Surrogate-model predictions

tetragonal Na3PaF8(110) covered by pyrochlore Bi2Ir2O7(110) / surrogate r2SCAN+rVV10 (remark: this method failed a lab check: work of separation) / work of separation (WoS): 0.64 J/m^2
monoclinic Pd5B2(100) covered by cubic TaIr3(111) / surrogate r2SCAN+rVV10 / work of separation (WoS): 4.35 J/m^2
Mo(110) on Y-ended YB2(11−21) (aluminium diboride structure) / surrogate r2SCAN+rVV10 (remark: this method has passed no lab check, and failed one on pairs that react) / interfacial cleavage energy: 2.4 J/m^2
hexagonal Zr(10-10) covered by body-centered tetragonal In(110) / surrogate r2SCAN+rVV10 / work of separation (WoS): 2.51 J/m^2
hexagonal Ti2GaC(0001) covered by orthorhombic HfTe5(021) / surrogate r2SCAN+rVV10 / work of separation (WoS): 3.09 J/m^2
trigonal Ta2C(10-10) covered by anti-ThCr2Si2-type La2BiO2(101) / surrogate r2SCAN+rVV10 / work of separation (WoS): 2.35 J/m^2
P212121 BaSiO3(001) on Pna21 BeSiN2(100) / surrogate r2SCAN+rVV10 / work of separation (WoS): 2.51 J/m^2
tetragonal CdSnP2(110) covered by α-Pt2Si(112) / surrogate r2SCAN+rVV10 (remark: this method failed a lab check: work of separation) / work of separation (WoS): 1.87 J/m^2
cubic NbC(100) covered by cubic ScS(100) / surrogate r2SCAN+rVV10 / work of separation (WoS): 1.27 J/m^2
tetragonal Cs2HgO2(001) covered by β-Ta2N(0001) / surrogate r2SCAN+rVV10 (remark: this method failed a lab check: work of separation) / work of separation (WoS): 0.88 J/m^2
hexagonal Re(10-10) covered by cubic YIr2(100) / surrogate r2SCAN+rVV10 / work of separation (WoS): 4.31 J/m^2
Pm-3n Mo3Si(100) on Im-3m V(100) / surrogate r2SCAN+rVV10 / work of separation (WoS): 5.09 J/m^2
zinc-blende ZnTe(100) covered by matlockite-type PbBrF(001) / surrogate r2SCAN+rVV10 / work of separation (WoS): 0.45 J/m^2
P63/mmc Re(0001) on Fm-3m Co(111) / surrogate r2SCAN+rVV10 / work of separation (WoS): 4.7 J/m^2
tetragonal FeNi(001) covered by cubic Co2MnSi(211) / surrogate r2SCAN+rVV10 / work of separation (WoS): 4.37 J/m^2
rhombohedral AlF3(10-14) covered by tetragonal AgYTe2(100) / surrogate r2SCAN+rVV10 / work of separation (WoS): 0.93 J/m^2
orthorhombic CoB(001) covered by tetragonal ZrSiSe(001) / surrogate r2SCAN+rVV10 / work of separation (WoS): 1.28 J/m^2
Cmmm Ta5B6(010) on Pm-3m MgAg(100) / surrogate r2SCAN+rVV10 / work of separation (WoS): 3.34 J/m^2
cubic ZrO2(111) covered by cubic RuAl(110) / surrogate r2SCAN+rVV10 (remark: this method failed a lab check: work of separation) / work of separation (WoS): 1.52 J/m^2
cubic RuSi(110) covered by cubic YP(100) / surrogate r2SCAN+rVV10 (remark: this method failed a lab check: work of separation) / work of separation (WoS): 1.77 J/m^2
rhombohedral BaSnF6(10-10) covered by δ-Ni2Si(001) / surrogate r2SCAN+rVV10 (remark: this method failed a lab check: work of separation) / work of separation (WoS): 0.46 J/m^2
TiAl(101)/LaGaO3(120) / surrogate r2SCAN+rVV10 (remark: this method failed a lab check: a work of adhesion's change between two substrates) / interfacial cleavage energy: 2.1 J/m^2
body-centered tetragonal In(110) covered by α2-Ti3Al(10-10) / surrogate r2SCAN+rVV10 / work of separation (WoS): 2.68 J/m^2
Pm-3m BaZrO3(100) on Ima2 Sr2In2O5(100) / surrogate r2SCAN+rVV10 / work of separation (WoS): 1.76 J/m^2
hexagonal MoC(11-20) covered by γ′-Cu3Al(100) / surrogate r2SCAN+rVV10 / work of separation (WoS): 3.33 J/m^2
cubic TbHg(110) covered by tetragonal Mo2B(211) / surrogate r2SCAN+rVV10 / work of separation (WoS): 3.07 J/m^2
hexagonal TiB2(10-11) covered by tetragonal VNi3(101) / surrogate r2SCAN+rVV10 / work of separation (WoS): 4.66 J/m^2
cubic SrMg(100) covered by β-Mn-type Mo3Al2C(100) / surrogate r2SCAN+rVV10 / work of separation (WoS): 2.71 J/m^2
P63/mmc WB2(0001) on Cmc21 Cs2S3(110) / surrogate r2SCAN+rVV10 (remark: this method failed a lab check: work of separation) / work of separation (WoS): 1.46 J/m^2
cubic SiC2N4(111) covered by cubic K2Se(111) / surrogate r2SCAN+rVV10 / work of separation (WoS): 1 J/m^2
orthorhombic SrHfO3(001) covered by zinc-blende BeTe(110) / surrogate r2SCAN+rVV10 / work of separation (WoS): 1.76 J/m^2
cubic DyH2(111) covered by bcc Li(110) / surrogate r2SCAN+rVV10 / work of separation (WoS): 0.97 J/m^2